Estimates from a network trained on simulations

crystal & theory & remark & density [g/cm³] \\
\hline
melt-quenched amorphous Ge$_{0.3}$Se$_{0.3}$Te$_{0.26}$Sn$_{0.14}$ & ML-r2SCAN+rVV10 & a learned potential made the glass & 5.3 \\
amorphous Co91Zr9 & ML-r2SCAN & a learned potential made the glass & 8.6 \\
amorphous Si86Ca14 oxide & ML-r2SCAN+rVV10 & a learned potential made the glass & 2.4 \\
melt-quenched amorphous scandium hafnium zirconium oxynitride (Sc$_{0.52}$Hf$_{0.24}$Zr$_{0.24}$O$_{0.713}$N$_{0.685}$) & ML-r2SCAN+rVV10 & a learned potential made the glass & 5.9 \\
melt-quenched amorphous silicon aluminum oxynitride (Si$_{0.78}$Al$_{0.22}$O$_{0.756}$N$_{0.756}$) & ML-r2SCAN+rVV10 & a learned potential made the glass & 2.8 \\
melt-quenched amorphous La$_{0.35}$Si$_{0.32}$Al$_{0.18}$Hf$_{0.15}$O$_{1.73}$ & ML-r2SCAN+rVV10 & a learned potential made the glass & 5.1 \\
amorphous Al87Co13 oxynitride with 68% N & ML-r2SCAN+rVV10 & a learned potential made the glass & 3.4 \\
amorphous In89Sn7Zn2Ca2 oxide & ML-r2SCAN+rVV10 & a learned potential made the glass & 6.8 \\
melt-quenched amorphous aluminum hafnium oxynitride (Al$_{0.57}$Hf$_{0.43}$O$_{1.517}$N$_{0.132}$) & ML-r2SCAN+rVV10 & a learned potential made the glass & 6.5 \\
melt-quenched amorphous Se$_{0.68}$As$_{0.18}$Ge$_{0.14}$ & ML-r2SCAN+rVV10 & a learned potential made the glass & 4.2 \\
melt-quenched amorphous Hf$_{0.75}$Zr$_{0.14}$Ge$_{0.11}$O$_x$ & ML-r2SCAN+rVV10 & a learned potential made the glass & 8.4 \\
melt-quenched amorphous Se$_{0.64}$Ge$_{0.31}$S$_{0.05}$ & ML-r2SCAN+rVV10 & a learned potential made the glass & 4.0 \\
a-Ni$_{0.89}$Zr$_{0.11}$ & ML-r2SCAN & a learned potential made the glass & 8.8 \\
melt-quenched amorphous Y$_{0.63}$Ta$_{0.22}$Al$_{0.15}$O$_{1.72}$ & ML-r2SCAN+rVV10 & a learned potential made the glass & 5.8 \\
amorphous Te64Al24Ta12 oxide & ML-r2SCAN+rVV10 & a learned potential made the glass & 5.3 \\
amorphous Sb83Ag17 oxide & ML-r2SCAN+rVV10 & a learned potential made the glass & 6.1 \\
melt-quenched amorphous Al$_{0.41}$Hf$_{0.3}$Si$_{0.24}$Ti$_{0.05}$O$_{1.8}$ & ML-r2SCAN+rVV10 & a learned potential made the glass & 5.0 \\
amorphous Ni60P23Ta17 & ML-r2SCAN & a learned potential made the glass & 10.0 \\
amorphous Y39Si35Ti26 oxynitride with 23% N & ML-r2SCAN+rVV10 & a learned potential made the glass & 4.1 \\
melt-quenched amorphous Ta$_{0.39}$Ba$_{0.25}$Ge$_{0.23}$Ti$_{0.13}$O$_{1.94}$ & ML-r2SCAN+rVV10 & a learned potential made the glass & 6.0 \\
melt-quenched amorphous Al$_{0.51}$Ge$_{0.29}$Si$_{0.2}$O$_{1.75}$ & ML-r2SCAN+rVV10 & a learned potential made the glass & 3.3 \\
amorphous Ge35As20Se34Te11 & ML-r2SCAN+rVV10 & a learned potential made the glass & 4.8 \\
melt-quenched amorphous Te$_{0.62}$Ge$_{0.22}$Al$_{0.16}$ & ML-r2SCAN+rVV10 & a learned potential made the glass & 5.1 \\
amorphous Sn38Ga29Zr20In13 oxide & ML-r2SCAN+rVV10 & a learned potential made the glass & 6.1 \\
a-Ti$_{0.82}$Sb$_{0.11}$Ge$_{0.07}$ & ML-r2SCAN+rVV10 & a learned potential made the glass & 5.0 \\
melt-quenched amorphous Sn$_{0.65}$Ge$_{0.35}$O$_x$ & ML-r2SCAN+rVV10 & a learned potential made the glass & 5.8 \\
a-LaBaSiHfO$_{x}$N$_{y}$ (La:Ba:Si:Hf = 40:29:20:11, O:N = 63:37) & ML-r2SCAN+rVV10 & a learned potential made the glass & 5.8 \\
melt-quenched amorphous Se$_{0.58}$Ge$_{0.27}$In$_{0.15}$ & ML-r2SCAN+rVV10 & a learned potential made the glass & 4.9 \\
amorphous N61B25W14 & ML-r2SCAN & a learned potential made the glass & 6.0 \\
amorphous Sc56La44 oxide & ML-r2SCAN+rVV10 & a learned potential made the glass & 5.2 \\
melt-quenched amorphous Te$_{0.53}$Se$_{0.32}$Ge$_{0.15}$ & ML-r2SCAN+rVV10 & a learned potential made the glass & 5.1 \\
melt-quenched amorphous Hf$_{0.73}$Ge$_{0.27}$O$_x$ & ML-r2SCAN+rVV10 & a learned potential made the glass & 8.0 \\